Values estimated by a neural network for possibly hypothetical materials (not calculations)

compound & theory & interfacial dipole shift [eV] \\
\hline
K$_2$Pt(110) deposited on RbHoSe$_2$(10$\bar{1}$4) & ML-r2SCAN+rVV10 & -0.8 \\
Ti$_2$Se(110) deposited on BaSrTi$_2$O$_6$(110) [perovskite (100)] & ML-r2SCAN+rVV10 & -0.4 \\
Fd-3m YPt2(110) on P-4m2 AlInP2(100) [zincblende (110)] & ML-r2SCAN+rVV10 & -0.5 \\
Fm-3m ScSe(100) on Pnma GeSe(100) & ML-r2SCAN+rVV10 & -0.7 \\
Mg$_4$Nb$_2$O$_9$(0001) deposited on hexagonal GaN(11$\bar{2}$0), lattice match 2 & ML-r2SCAN+rVV10 & -2.2 \\
HfSiO$_4$(101) deposited on AgTaF$_6$(102), lattice match 3 & ML-r2SCAN+rVV10 & -1.4 \\
LaInO$_3$(100) deposited on ScNiSb(110), lattice match 2 & ML-r2SCAN+rVV10 & -0.4 \\
Si(100) deposited on Bi$_2$Al$_4$O$_9$(001) & ML-r2SCAN+rVV10 & 1.6 \\